Surrogate-model predictions

Q: What does ML-predicted r2SCAN+rVV10 give for Fm-3m TbTe(100) on Pm-3m NbO(100)?
A: The W_sep is 2.19 J/m2.

Task: estimate the ML-predicted r2SCAN+rVV10 result for a WSi2(001)/PtAl(110) junction.
Answer: W_sep 3.34 J/m2

Q: What does ML-predicted r2SCAN+rVV10 give for a PdHg(110)/Li2S(110) junction (remark: this method failed a lab check: work of separation)?
A: The W_sep is 0.66 J/m2.

Q: What does ML-predicted r2SCAN+rVV10 give for Sr(111) on a β-gallia-structured Ga2O3(010) substrate (remark: this method failed a lab check: a work of adhesion's change between two substrates)?
A: The W_sep is 2.95 J/m2.

Q: What does ML-predicted r2SCAN+rVV10 give for an YbSi2(11-21)/ZrTe2(0001) junction?
A: The W_sep is 0.87 J/m2.

Task: estimate the ML-predicted r2SCAN+rVV10 result for a MoSi2(001)/LaP(100) junction (remark: this method failed a lab check: work of separation).
Answer: W_sep 1.54 J/m2

Q: What does ML-predicted r2SCAN+rVV10 give for a ScSi(010)/cubic ZrO2(111) junction (remark: this method failed a lab check: work of separation)?
A: The W_sep is 1.16 J/m2.

Q: What does ML-predicted r2SCAN+rVV10 give for an InGaP2(100) [zincblende (110)]/Si(110) junction?
A: The W_sep is 2.8 J/m2.

Q: What does ML-predicted r2SCAN+rVV10 give for Fm-3m Ir(100) on I4/mmm TiAl3(001)?
A: The W_sep is 6.25 J/m2.

Task: estimate the ML-predicted r2SCAN+rVV10 result for P6/mmm NbAu2(11-20) on P63/mmc Zr2InN(0001).
Answer: W_sep 4.31 J/m2

Q: What does ML-predicted r2SCAN+rVV10 give for a ZrSi(010)/Sm2O2S(01-11) junction (remark: this method failed a lab check: work of separation)?
A: The W_sep is 1.05 J/m2.

Q: What does ML-predicted r2SCAN+rVV10 give for a MnAs(10-10)/LiBr(100) junction (remark: this method failed a lab check: work of separation)?
A: The W_sep is 0.37 J/m2.

Task: estimate the ML-predicted r2SCAN+rVV10 result for P-6m2 NbN(10-10) on Pa-3 PtAs2(100) (remark: this method failed a lab check: work of separation).
Answer: W_sep 1.64 J/m2

Q: What does ML-predicted r2SCAN+rVV10 give for a MgAu(110)/LuIr2(111) junction?
A: The W_sep is 2.88 J/m2.

Q: What does ML-predicted r2SCAN+rVV10 give for P42/ncm AuI(001) on Fd-3m Ge(100)?
A: The W_sep is 0.32 J/m2.

Q: What does ML-predicted r2SCAN+rVV10 give for Be(0001) on BaO-ended BaTiO3(001) (cubic perovskite structure) (remark: this method failed a lab check: a work of adhesion's change between two substrates)?
A: The W_sep is 0.82 J/m2.

Task: estimate the ML-predicted r2SCAN+rVV10 result for I4/mmm Tb2O2Te(102) on P-3m1 ThCu2P2(10-11).
Answer: W_sep 1.13 J/m2

Task: estimate the ML-predicted r2SCAN+rVV10 result for Y(0001) on V-ended VB2(0001) (aluminium diboride structure) (remark: this method has passed no lab check, and failed one on pairs that react).
Answer: W_sep 3.28 J/m2

Task: estimate the ML-predicted r2SCAN+rVV10 result for a CaTi2O4(001)/PtGe2(010) junction.
Answer: W_sep 1.93 J/m2

Task: estimate the ML-predicted r2SCAN+rVV10 result for a HfW2(111)/ZrRh3(111) junction.
Answer: W_sep 5.54 J/m2

Task: estimate the ML-predicted r2SCAN+rVV10 result for a MgTa2O6(100)/SnTe(100) junction.
Answer: W_sep 0.56 J/m2

Q: What does ML-predicted r2SCAN+rVV10 give for a Nb5Ge3(110)/Sr3P2O8(01-12) junction (remark: this method failed a lab check: work of separation)?
A: The W_sep is 1.56 J/m2.

Q: What does ML-predicted r2SCAN+rVV10 give for a CuScO2(11-20)/AlP(100) junction?
A: The W_sep is 2.23 J/m2.

Task: estimate the ML-predicted r2SCAN+rVV10 result for a HoTl(111)/MoSi2(001) junction.
Answer: W_sep 2.65 J/m2